# Learned estimates of DFT results for materials that may not exist (not calculations)

When the hexagonal calcium (10-10) surface (P63/mmc, hexagonal) is calculated with ML-r²SCAN, the work function is 2.91 eV.

We ran ML-r²SCAN+rVV10 on orthorhombic Sr2SiS4 (Pnma, orthorhombic) and found that its mean electron mass is 0.92 electron masses.

We ran ML-GW (G0W0@r²SCAN) on tetragonal ordered Ba0.25Ca0.75TiO3 (I4mm, tetragonal) and found that its estimated band gap is 3.83 eV.

We ran ML-r²SCAN on the cubic SnPd2Ca (3 3 1) surface (Fm-3m, cubic) and found that its work function is 3.14 eV.

When 1L-WSe2 with a Ta0.6Y0.4O2.1 overlayer is calculated with ML-r²SCAN with hybrid band edges (remark: a learned potential made the glass; this method failed a lab check), the electron barrier is 1.08 eV.

We ran ML-HSE06 with spin–orbit coupling on the GaAsSb (Sb fraction 0.5)/Al0.5625Ga0.4375As0.4375Sb0.5625 interface, pseudomorphic on InP0.9375Sb0.0625(001) (remark: this method failed a lab check) and found that its hole barrier from the first layer into the second is 0.22 eV.

We ran ML-r²SCAN+rVV10 with HSE06 band edges on the interface between Ga (010) and Si-terminated La2SiO5 (010) and found that its electron barrier is 2.16 eV.

When largely disordered BeTa on amorphous ZrO2 with 7 O/nm² between them is calculated with ML-r²SCAN (remark: a learned potential made the glass; this method failed a lab check), the effective work function is 3.76 eV.

When Ir(111) on Si3N4(10−10) (β-silicon nitride structure) is calculated with ML-r²SCAN+rVV10 (remark: this method failed a lab check), the work of separation is 2.42 J/m².

When Y2MgZrO6 (P21/c) is calculated with ML-r²SCAN, the estimated band gap is 5.12 eV.

When the tetragonal Ru3CoMn (2 1 0) surface (I41/a, tetragonal) is calculated with ML-r²SCAN, the work function is 4.67 eV.

When glassy SiAlOxNy (Si:Al = 54:46, O:N = 57:43) is calculated with ML-r²SCAN (remark: a learned potential made the glass), the static dielectric constant is 7.9.